Surrogate-model predictions

crystal & theory & remark & result \\
\hline
film of ZrTe₃(10-1) on ZrTe(10-10) & surrogate r2SCAN+rVV10 & - & work of separation (WoS) 0.49 J/m² \\
ZnF₂(100) (rutile type) covered by Cu₃Au(111) & surrogate r2SCAN+rVV10 & this method has passed no lab check, and failed one on pairs that react & interfacial cleavage energy 0.6 J/m² \\
Fm-3m PtSn2(110) on Fm-3m Pb(111) & surrogate r2SCAN+rVV10 & - & work of separation (WoS) 1.12 J/m² \\
film of WN(0001) on ZrGe₂(001) & surrogate r2SCAN+rVV10 & - & work of separation (WoS) 4.24 J/m² \\
Pnma PdSi(101) on Fm-3m LaH2(110) & surrogate r2SCAN+rVV10 & - & work of separation (WoS) 1.68 J/m² \\
film of HgIn(01-12) on AlN(11-20) & surrogate r2SCAN+rVV10 & this method failed a lab check: work of separation & work of separation (WoS) 0.94 J/m² \\
P6/mmm ScB2(10-11) on F-43m BN(110) & surrogate r2SCAN+rVV10 & this method failed a lab check: work of separation & work of separation (WoS) 1.59 J/m² \\
Fm-3m ZrC(100) on Fm-3m Mg2Si(110) & surrogate r2SCAN+rVV10 & this method failed a lab check: work of separation & work of separation (WoS) 1.57 J/m² \\